Calculated results with some random noise added

wurtzite BeO, -1 state of Au_int / approximate HSE06 (remark: In r2SCAN a form with the displaced host atom further from the guest, or the host further rearranged, lies up to 0.3 eV below the lowest compact form) / energy barrier for diffusion (excluding formation) (within the (0 0 1) plane): 1.39 eV
ZnS, Sn substituting Zn and migrating via a Zn vacancy [0], zinc-blende / approximate r2SCAN / migration enthalpy (in all three dimensions): 0.84 eV
AlAs, interstitial Co atom with charge +1, zinc-blende, unpaired electrons: 2 / approximate r2SCAN / migration energy (in all three dimensions): 0.83 eV
InGaAs2, N interstitial in the 0 charge state, ordered zinc-blende, unpaired electrons: 1 / approximate HSE06 (remark: In r2SCAN, at the highest saddle, a mostly filled level lies 0.45 eV above the host's conduction edge, so with that method's gap the defect may not hold this charge there) / migration barrier (within the (0 0 1) plane): 0.67 eV
C (space group Fd-3m), C-site Se with an adjacent C vacancy [0], diamond-cubic / approximate r2SCAN (remark: r2SCAN's barrier changed by +0.40 eV from the smaller supercell to the larger, so it may not be converged in the cell's size; The program warned of excitonic_instability at the lowest form or on the highest hop, so an electronic state may not be the lowest; At the highest saddle the closed shell isn't the lowest electronic state) / migration barrier (in all three dimensions): 8.78 eV
ZrSiO4, H_i(-1), zircon-type / approximate HSE06 / long-range migration barrier (in all three dimensions): 0.51 eV
BAs (space group F-43m), migration of interstitial fluorine, zinc-blende, charge +1 / approximate r2SCAN (remark: At the lowest form or the saddle a carrier is only weakly bound, and spreads over much of the supercell; The program warned of excitonic_instability at the lowest form or on the highest hop, so an electronic state may not be the lowest) / migration barrier (in all three dimensions): 1.82 eV
Au (space group Fm-3m), Al_Au-V_Au pair, fcc / approximate r2SCAN / energy barrier for diffusion (excluding formation) (in all three dimensions): 0.55 eV
Si2N2O (space group Cmc21), Ga_i in charge state +1, orthorhombic / approximate r2SCAN / diffusion barrier (along [0 0 1]): 0.72 eV
CaF2, Ta in interstitial configuration in the +2 charge state, fluorite-type, unpaired electrons: 1 / approximate r2SCAN / migration barrier (in all three dimensions): 3.17 eV
InGaZnO4 (space group P2/m), Be migration by the interstitial mechanism, ordered crystalline, charge +2 / approximate r2SCAN / energy barrier for diffusion (excluding formation) (along [0 1 0]): 1.38 eV
GaN, Ge on the Ga site paired with a Ga vacancy in the -2 charge state, wurtzite / approximate r2SCAN / migration barrier (within the (0 0 1) plane): 2.4 eV
MoS2 (space group P63/mmc), Zr migration by the interstitial mechanism, bulk 2H, charge +2, unpaired electrons: 2 / approximate r2SCAN (remark: r2SCAN's barrier changed by -0.22 eV from the smaller supercell to the larger, so it may not be converged in the cell's size; The lowest form's or the saddle's largest moves, in the smaller cell and then in HSE06, add up to over 0.8 Å, so HSE06's value is less sure) / diffusion barrier (within the (0 0 1) plane): 1.38 eV
zinc-blende ZnSe, interstitial Zr atoms with charge +2, unpaired electrons: 2 / approximate r2SCAN (remark: The search reached its limit of time before it had tried every likely hop, so a lower path is likelier than usual; If the spin changes on the way, to 0 unpaired electrons, the barrier in r2SCAN could be as low as 0.74 eV; If the spin changes on the way, to 0 unpaired electrons, the barrier in HSE06 could be as low as 0.90 eV) / kinetic barrier to long-range diffusion (in all three dimensions): 0.7 eV
rock-salt MgO, substitutional S on the O sublattice diffusing with a O vacancy in the +2 charge state / approximate HSE06 / hopping barrier for long-range diffusion (in all three dimensions): 2.24 eV
ZnTe (space group F-43m), vacancy-mediated Mg diffusion, zinc-blende, on Zn's site, paired with a vacancy of Zn, charge -2 / approximate r2SCAN / migration energy (in all three dimensions): 1.46 eV
InP (space group F-43m), Ar(i) in the 0 charge state, zinc-blende / approximate r2SCAN / energy barrier for diffusion (excluding formation) (in all three dimensions): 1.07 eV
Ge, -2 state of the P_Ge-V_Ge pair, diamond-cubic, unpaired electrons: 1 / approximate r2SCAN (remark: At the lowest form or the saddle a carrier is only weakly bound, and spreads over much of the supercell) / migration enthalpy (in all three dimensions): 0.7 eV
LaAlO3 (space group R-3c), F on O moving with a neighbouring V_O in the +3 charge state, rhombohedral / approximate r2SCAN (remark: The guest and the vacancy have formal charges of one sign, so they may repel, and be kept together only by the definition) / kinetic barrier to long-range diffusion (in all three dimensions): 1.08 eV
Y3Al5O12, diffusing P interstitials with charge +5, garnet / approximate r2SCAN / activation energy for migration (in all three dimensions): 2.91 eV
YOF, Na interstitial [+1], rhombohedral / approximate r2SCAN / activation energy for migration (within the (0 0 1) plane): 3.24 eV
Ni (space group Fm-3m), He migration by the interstitial mechanism, fcc / approximate r2SCAN / rate-limiting migration barrier (in all three dimensions): 0.65 eV
AlN, 0 state of He on interstitial sites, wurtzite / approximate r2SCAN / energy barrier for diffusion (excluding formation) (along [0 0 1]): 2.08 eV
ZrO2 (space group P21/c), migration of interstitial Ni, monoclinic, charge 0 / approximate HSE06 / migration energy (within the (1 0 0) plane): 1.97 eV